Estimated by a model fitted to DFT

compound  theory  remark  work of separation [J/m²]
MgTe₂(100) on MgS(100)  ML-estimated r²SCAN+rVV10  -  0.3
Ti₆O(10-10) on VNi₃(001)  ML-estimated r²SCAN+rVV10  -  4.9
MoP(10-10) on Si(110)  ML-estimated r²SCAN+rVV10  this method failed a lab check: work of separation  2.2
V₆C₅(0001) on Ti(0001)  ML-estimated r²SCAN+rVV10  -  6.5
Pa(101) on Ir₂P(100)  ML-estimated r²SCAN+rVV10  -  6.5
cubic CdS(110) on Bi₁₂GeO₂₀(110)  ML-estimated r²SCAN+rVV10  -  0.5
P63/mcm Sc5Ge3(10-10) on Cmcm ZrGe2(010)  ML-estimated r²SCAN+rVV10  -  3.1
V₂AlC(0001) on PrB₆(111)  ML-estimated r²SCAN+rVV10  -  4
TaP(101) on CrO₂(100)  ML-estimated r²SCAN+rVV10  -  2.4
Fm-3m Rh2P(111) on Fm-3m Ir(111)  ML-estimated r²SCAN+rVV10  -  3.6
Pd(110) on Ca₃SiO(100)  ML-estimated r²SCAN+rVV10  this method failed a lab check: work of separation  2.9
Ta₂C(0001) on RbO(011)  ML-estimated r²SCAN+rVV10  this method failed a lab check: work of separation  0.5